YRhAg2 [I4/mmm] by ML-r2SCAN meta-GGA => estimated band gap 0.00 eV
Ac2O2(SO4) [C2/c] by ML-r2SCAN meta-GGA => estimated band gap 5.59 eV
Co3FeIr2 [R32] by ML-r2SCAN meta-GGA => estimated band gap 0.00 eV
BaSrTiF6 [P2_1/c] by ML-r²SCAN+U => estimated band gap 1.85 eV
BaIrF4 [C2/c] by ML-r2SCAN meta-GGA => estimated band gap 1.10 eV
Y2TiNi4SnHg [Immm] by ML-r²SCAN+rVV10 => estimated band gap 0.00 eV
Nb5Rh4Mg [P4/mmm] by ML-r2SCAN meta-GGA => estimated band gap 0.00 eV
MoPd5Al4 [P4/mmm] by ML-r2SCAN meta-GGA => estimated band gap 0.00 eV
NiRu3P2 [Pmc2_1] by ML-r2SCAN meta-GGA => estimated band gap 0.00 eV
Mg3Fe2Cl12 [P-421m] by ML-r2SCAN meta-GGA => estimated band gap 1.78 eV
Ti4AlC2Te [P-6m2] by ML-r2SCAN meta-GGA => estimated band gap 0.00 eV
Ca5Hg2Bi [I4/mcm] by ML-r²SCAN+rVV10 => estimated band gap 0.00 eV
C16H18Cl2N2Pd [P-1] by ML-r²SCAN+rVV10 => estimated band gap 2.54 eV
C25H35ClO4 [P1] by ML-r²SCAN+rVV10 => estimated band gap 3.89 eV
GaBi6Hf15N12 [Cmmm] by ML-DFT (PBEsol) => estimated band gap 0.00 eV
K2Mn3S4 [Ibam] by ML-r²SCAN+rVV10 => estimated band gap 2.24 eV
TlNiScBr6 [R-3m] by ML-r²SCAN+rVV10 => estimated band gap 1.84 eV
Mg3Sc6Ge3Sb4As8 [Cm] by ML-r²SCAN+rVV10 => estimated band gap 0.00 eV
VMoO2Br4 [C2/c] by ML-r²SCAN+U+rVV10 => estimated band gap 0.79 eV
Rb6Sc2Br7F7 [Cm] by ML-r2SCAN meta-GGA => estimated band gap 2.55 eV
Cd2MnPaO6 [P-1] by ML-r²SCAN+U => estimated band gap 1.58 eV
ordered Sn0.75Ge0.25Se [Pmc2_1] by ML-r²SCAN+rVV10 => estimated band gap 0.84 eV
Cs3KSe3SO8F4 [Cm] by ML-r²SCAN+rVV10 => estimated band gap 4.48 eV
Ga2Se2S [Imm2] by ML-r²SCAN+rVV10 => estimated band gap 1.78 eV
Pb2Zr4N3 [P-3m1] by ML-r2SCAN meta-GGA => estimated band gap 0.00 eV
AgC2N5 [P2_1/c] by ML-r2SCAN meta-GGA => estimated band gap 3.19 eV
Ca3Pd4Ag7 [C2/m] by ML-r2SCAN meta-GGA => estimated band gap 0.00 eV
Cu2Mo2O5 [R-3m] by ML-r2SCAN meta-GGA => estimated band gap 0.00 eV
Mn4Co4RhS8 [F-43m] by ML-r2SCAN meta-GGA => estimated band gap 0.00 eV
ZrNb2C3 [I4/mmm] by ML-r2SCAN meta-GGA => estimated band gap 0.00 eV
Sr2IrBiN [P4/mmm] by ML-r²SCAN+rVV10 => estimated band gap 0.00 eV
MgCdTe2 [R-3] by ML-r²SCAN+rVV10 => estimated band gap 2.05 eV